Surrogate-model predictions

compound & method & remark & ideal work of separation [J/m^2] \\
\hline
Fm-3m Cs2SnCl6(111) on F-43m ZnS(111)B & ML-predicted r2SCAN+rVV10 & - & 0.45 \\
VIr$_{3}$(110) (Pm$\bar{3}$m)/Ca$_{3}$GeO(121) (Imma) interface & ML-predicted r2SCAN+rVV10 & this method failed a lab check: work of separation & 2.65 \\
Y$_{3}$Ge$_{5}$(001) (Fdd2)/LaRh(010) (Cmcm) interface & ML-predicted r2SCAN+rVV10 & - & 1.98 \\
Cu$_{3}$Au(110) (Pm$\bar{3}$m)/ThSiO$_{4}$(110) (I4$_{1}$/amd) interface & ML-predicted r2SCAN+rVV10 & this method failed a lab check: work of separation & 1.16 \\